Calculated results with some random noise added

approximate HSE06 hybrid DFT run on Al2O3 (R-3c), Mn migration by the interstitial mechanism, corundum, charge +1 (remark: At the highest saddle the closed shell isn't the lowest electronic state; If the spin changes on the way, to 4 unpaired electrons, the barrier in r2SCAN could be as low as 2.69 eV; If the spin changes on the way, to 4 unpaired electrons, the barrier in HSE06 could be as low as 2.47 eV; If the spin changes on the way, to 2 unpaired electrons, the barrier in r2SCAN in the smaller cell could be as low as 3.43 eV) finished: migration barrier (within the (0 0 1) plane) = 4.39 eV
approximate HSE06 hybrid DFT run on monoclinic HfO2 (P21/c), In on Hf's site next to N on O's site finished: binding energy (positive if they attract) (between neutral defects) = 1.93 eV
approximate HSE06 hybrid DFT run on Si, divacancy (remark: the host may rearrange around v_Si(-2)) finished: binding energy (positive if they attract) (Fermi level at the conduction band's bottom) = 1.79 eV
approximate HSE06 hybrid DFT run on 4H-SiC, substitutional O impurity at the C site finished: transition level below conduction band (+1/0) = 0.44 eV
approximate HSE06 hybrid DFT run on ordered Hf0.5Zr0.5O2 (Pc), substitutional F impurity at the O site complexed with a substitutional C impurity at the O site, alloy in an ordered configuration finished: binding energy (positive if they attract) (C_O(0) + F_O(+1) → C_O–F_O(+1)) = 0.62 eV
approximate r2SCAN meta-GGA run on GeO2 (P3121), Zr migration by the interstitial mechanism, α-quartz, charge +4 finished: migration barrier (along [0 0 1]) = 1.48 eV
approximate HSE06 hybrid DFT run on GaN, Be interstitial complexed with a substitutional Ca impurity at the Ga site finished: binding energy (positive if they attract) (Ca_Ga(-1) + Be_i(+2) → Ca_Ga–Be_i(+1)) = 1.74 eV
approximate HSE06 hybrid DFT run on 2H-WS2 (P63/mmc), Mo on W's site next to N on S's site finished: binding energy (positive if they attract) (Mo_W(0) + N_S(-1) → Mo_W–N_S(-1)) = -0.26 eV
approximate HSE06 hybrid DFT run on GaAs, substitutional Mg impurity at the Ga site complexed with a substitutional Be impurity at the Ga site finished: binding energy (positive if they attract) (Be_Ga(-1) + Mg_Ga(-1) → Be_Ga–Mg_Ga(-2)) = -0.44 eV
approximate HSE06 hybrid DFT run on beta-Si3N4, Si monovacancy (remark: v_Si(-4) may not be converged; v_Si can rearrange into a lower defect) finished: transition level above valence band (-3/-4) = 4.03 eV
approximate HSE06 hybrid DFT run on C (Fd-3m), Al on C's site next to P on C's site finished: binding energy (positive if they attract) (Al_C(-1) + P_C(0) + e⁻ → Al_C–P_C(-2)) = -1.56 eV
approximate r2SCAN meta-GGA run on hcp Ti (P6_3/mmc), Ti-vacancy-assisted migration of Ti-site Ru finished: migration barrier (in all three dimensions) = 1.14 eV
approximate r2SCAN meta-GGA run on rhombohedral YOF (R-3m), interstitial vanadium diffusion, doubly positive, unpaired electrons: 3 (remark: r2SCAN's barrier changed by +0.32 eV from the smaller supercell to the larger, so it may not be converged in the cell's size; In r2SCAN the search met a form with two or more host atoms on other elements' sites, 3.3 eV under the path's top) finished: migration barrier (in all three dimensions) = 4.44 eV
approximate HSE06 hybrid DFT run on hexagonal La2O3 (P-3m1), Al on La's site next to a vacancy of La (remark: Al_La–v_La can rearrange into a lower defect) finished: binding energy (positive if they attract) (Al_La(0) + v_La(-3) → Al_La–v_La(-3)) = 0.66 eV
approximate HSE06 hybrid DFT run on baddeleyite (ZrO2), substitutional Y impurity at the Zr site complexed with a substitutional Si impurity at the Zr site (remark: the host may rearrange around Si_Zr–Y_Zr(+1)) finished: transition level above valence band (+1/0) = 1.15 eV
approximate HSE06 hybrid DFT run on HfSiO4 (I4_1/amd), Si on the Hf site complexed with a substitutional F impurity at the O site finished: binding energy (positive if they attract) (F_O(+1) + Si_Hf(+1) → F_O–Si_Hf(+2)) = 1.18 eV
approximate HSE06 hybrid DFT run on AlN, substitutional Zr impurity at the Al site finished: transition level below conduction band (0/-1) = 0.23 eV
approximate HSE06 hybrid DFT run on cubic Y2O3, substitutional Hf impurity at the Y site complexed with a substitutional Ca impurity at the Y site finished: binding energy (positive if they attract) (Ca_Y(-1) + Hf_Y(+1) → Ca_Y–Hf_Y(0)) = 0.35 eV
approximate r2SCAN meta-GGA run on wurtzite BeO (P6_3mc), Pt_i diffusion, net charge 0 finished: migration barrier (within the (0 0 1) plane) = 1.09 eV
approximate HSE06 hybrid DFT run on beta-Ga2O3 (C2/m), N on O's site finished: transition level above valence band (+2/+1) = 1.19 eV